Rough figures, taken from calculations and perturbed at random

compound & space group & system & functional & remark & result \\
\hline
monoclinic ZrO$_2$ & P2$_1$/c, monoclinic & O-site F next to a vacant Zr site & approximate HSE06 hybrid DFT & the host may rearrange around F_O–v_Zr(0); F_O–v_Zr can rearrange into a lower defect; the host may rearrange around v_Zr(0); v_Zr can rearrange into a lower defect & binding energy for neutral defects (energy cost of separating the pair) 3.27 eV \\
c-BN & - & B-site Be next to B-site Be & approximate HSE06 hybrid DFT & a level of Be_B–Be_B(0) may be missing & ε(0/−1) − E$_v$ -0.06 eV \\
alpha-quartz SiO$_2$ & P3$_2$21, trigonal & Si-site Mg next to the Cu interstitial & approximate HSE06 hybrid DFT & Mg_Si–Cu_i can rearrange into a lower defect & binding energy for ($\mathrm{Mg_{Si}}$–$\mathrm{Cu_{i}}$)$^{-1}$ formed from $\mathrm{Mg_{Si}}^{-2}$ + $\mathrm{Cu_{i}}^{+1}$ (energy cost of separating the pair) 3.21 eV \\
anatase TiO$_2$ & - & $\mathrm{N_{i}}$ diffusion, q = +3 & approximate r2SCAN meta-GGA & - & 3D migration barrier 1.28 eV \\
4H-SiC & P6$_3$mc, hexagonal & C-site F next to Si-site vanadium & approximate HSE06 hybrid DFT & - & binding energy for neutral defects (energy cost of separating the pair) 2.44 eV \\
B4 ZnO & - & O-site S next to the Li interstitial & approximate HSE06 hybrid DFT & - & binding energy for neutral defects (energy cost of separating the pair) 0.14 eV \\
C & Fd-3m & S on C's site next to interstitial C & approximate HSE06 hybrid DFT & the host may rearrange around S_C–C_i(-1) & binding energy for E$_F$ at the CBM (energy cost of separating the pair) 5.44 eV \\
Y3Al5O12 & Ia-3d & Mo migration by the interstitial mechanism, garnet, charge +3, unpaired electrons: 3 & approximate r2SCAN meta-GGA & - & 3D migration barrier 2.05 eV \\
monoclinic HfO$_2$ & - & Hf-site In next to the Cu interstitial & approximate HSE06 hybrid DFT & - & ε(+2/+1) − E$_v$ 0.81 eV \\
bcc Nb & - & migration of the $\mathrm{Re_{Nb}}$–$\mathrm{Va_{Nb}}$ pair & approximate r2SCAN meta-GGA & - & 3D migration barrier 2 eV \\
wurtzite AlN & P63mc & Li on Al's site next to Sc on Al's site & approximate HSE06 hybrid DFT & - & ε(−1/−2) − E$_v$ 2.05 eV \\
diamond cubic Si & Fd$\bar{3}$m, cubic & Se substitutional next to a Si interstitial & approximate HSE06 hybrid DFT & Se_Si–Si_i(0) has rearranged away from the named sites & binding energy for ($\mathrm{Se_{Si}}$–$\mathrm{Si_{i}}$)$^{0}$ formed from $\mathrm{Se_{Si}}^{0}$ + $\mathrm{Si_{i}}^{0}$ (energy cost of separating the pair) 3.68 eV \\
GaAs & F-43m & N migration by the vacancy mechanism, zinc-blende, on As's site, paired with a vacancy of As, charge +1 & approximate r2SCAN meta-GGA & - & 3D migration barrier 2.46 eV \\
quartz-type GeO$_2$ & - & Ge-site P next to Ge-site Si & approximate HSE06 hybrid DFT & P_Ge–Si_Ge(-1) has rearranged away from the named sites; the host may rearrange around P_Ge–Si_Ge(-1); the host may rearrange around P_Ge(-1) & binding energy for ($\mathrm{P_{Ge}}$–$\mathrm{Si_{Ge}}$)$^{-1}$ formed from $\mathrm{P_{Ge}}^{-1}$ + $\mathrm{Si_{Ge}}^{0}$ (energy cost of separating the pair) -0.09 eV \\
antiferrodistortive SrTiO$_3$ & - & Ti-site Mg next to a vacant Sr site & approximate HSE06 hybrid DFT & sensitive to the host's soft mode; the perfect host can distort, which the reference lacks; Mg_Ti–v_Sr(-4) may not be converged & binding energy for E$_F$ at midgap (energy cost of separating the pair) 0.23 eV \\
wurtzite GaN & P6$_3$mc, hexagonal & Ga-site Mn next to the F interstitial & approximate HSE06 hybrid DFT & Mn_Ga–F_i can rearrange into a lower defect; F_i can rearrange into a lower defect & binding energy for ($\mathrm{Mn_{Ga}}$–$\mathrm{F_{i}}$)$^{-1}$ formed from $\mathrm{Mn_{Ga}}^{0}$ + $\mathrm{F_{i}}^{-1}$ (energy cost of separating the pair) 0.98 eV \\
zinc-blende ZnSe & F-43m & In on Zn's site next to a vacancy of Se & approximate HSE06 hybrid DFT & - & ε(+1/−1) − E$_v$ 2.04 eV \\
bixbyite In2O3 & Ia-3 & F on O's site next to Mg on In's site & approximate HSE06 hybrid DFT & - & binding energy for ($\mathrm{F_{O}}$–$\mathrm{Mg_{In}}$)$^{+1}$ formed from $\mathrm{F_{O}}^{+1}$ + $\mathrm{Mg_{In}}^{0}$ (energy cost of separating the pair) 0.69 eV \\
alpha-Al2O3 & R-3c & F on O's site next to Zr on Al's site & approximate HSE06 hybrid DFT & some electrons of F_O–Zr_Al(-3) may be the host's own & binding energy for ($\mathrm{F_{O}}$–$\mathrm{Zr_{Al}}$)$^{-3}$ formed from $\mathrm{F_{O}}^{-1}$ + $\mathrm{Zr_{Al}}^{-1}$ + e⁻ (energy cost of separating the pair) 2.7 eV \\
monoclinic HfZrO$_4$ & Pc, monoclinic & vacant Zr site next to the H interstitial, ordered arrangement of the alloy atoms & approximate HSE06 hybrid DFT & v_Zr can rearrange into a lower defect & binding energy for ($\mathrm{Va_{Zr}}$–$\mathrm{H_{i}}$)$^{-3}$ formed from $\mathrm{Va_{Zr}}^{-4}$ + $\mathrm{H_{i}}^{+1}$ (energy cost of separating the pair) 2.35 eV \\
cubic Sc$_2$O$_3$ & - & Sc-site Si next to a vacant Sc site & approximate HSE06 hybrid DFT & - & ε(−2/−4) − E$_v$ 5.4 eV \\
zinc-blende GaP & F$\bar{4}$3m, cubic & P-site S next to a vacant P site & approximate HSE06 hybrid DFT & S_P–v_P(-1) can rearrange into a lower defect; the host may rearrange around S_P–v_P(-1); S_P–v_P can rearrange into a lower defect; v_P can rearrange into a lower defect & binding energy for ($\mathrm{S_{P}}$–$\mathrm{Va_{P}}$)$^{-1}$ formed from $\mathrm{S_{P}}^{+1}$ + $\mathrm{Va_{P}}^{-2}$ (energy cost of separating the pair) 2.06 eV \\
β-Ga$_2$O$_3$ & - & migration of the $\mathrm{Hf_{Ga}}$–$\mathrm{Va_{Ga}}$ pair, q = -2 & approximate r2SCAN meta-GGA & r2SCAN's barrier changed by -0.35 eV from the smaller supercell to the larger, so it may not be converged in the cell's size & migration barrier E$_m$ in the [0 1 0] direction 2.45 eV \\
tetragonal ZrSiO$_4$ & I4$_1$/amd, tetragonal & O-site N next to Si-site P & approximate HSE06 hybrid DFT & - & ε(+2/+1) − E$_v$ 1.18 eV \\
zinc-blende ZnS & F$\bar{4}$3m, cubic & S-site Cl next to a vacant S site & approximate HSE06 hybrid DFT & the host may rearrange around Cl_S–v_S(-1) & binding energy for ($\mathrm{Cl_{S}}$–$\mathrm{Va_{S}}$)$^{-1}$ formed from $\mathrm{Cl_{S}}^{+1}$ + $\mathrm{Va_{S}}^{-2}$ (energy cost of separating the pair) 1.18 eV \\
cubic Cu$_2$O & Pn$\bar{3}$m, cubic & Cu-site Zn next to Cu-site Zn & approximate HSE06 hybrid DFT & the host may rearrange around Zn_Cu–Zn_Cu(-1) & binding energy for ($\mathrm{Zn_{Cu}}$–$\mathrm{Zn_{Cu}}$)$^{-1}$ formed from $\mathrm{Zn_{Cu}}^{-1}$ + $\mathrm{Zn_{Cu}}^{0}$ (energy cost of separating the pair) 0.8 eV \\
hexagonal La2O3 & P-3m1 & Hf on La's site next to a vacancy of O & approximate HSE06 hybrid DFT & - & ε(−2/−3) − E$_v$ 5.05 eV \\
MgO & Fm-3m & Li on Mg's site next to Na on Mg's site & approximate HSE06 hybrid DFT & - & binding energy for neutral defects (energy cost of separating the pair) 0.59 eV \\
tetragonal SnO & - & $\mathrm{Be_{i}}$ diffusion, q = +2 & approximate HSE06 hybrid DFT & - & (0 0 1) in-plane migration barrier 1.25 eV \\
cubic ZnTe & F$\bar{4}$3m, cubic & Zn-site Al next to Te-site P & approximate HSE06 hybrid DFT & - & binding energy for ($\mathrm{Al_{Zn}}$–$\mathrm{P_{Te}}$)$^{0}$ formed from $\mathrm{Al_{Zn}}^{+1}$ + $\mathrm{P_{Te}}^{-1}$ (energy cost of separating the pair) 0.79 eV \\
zinc-blende SiGe & - & Ge-site B next to a vacant Ge site, ordered arrangement of the alloy atoms & approximate HSE06 hybrid DFT & B_Ge–v_Ge(0) can rearrange into a lower defect; v_Ge(0) can rearrange into a lower defect & binding energy for neutral defects (energy cost of separating the pair) 1.16 eV \\
WC-type TaN & - & migration of the $\mathrm{Cr_{Ta}}$–$\mathrm{Va_{Ta}}$ pair & approximate r2SCAN meta-GGA & - & (0 0 1) in-plane migration barrier 3.06 eV \\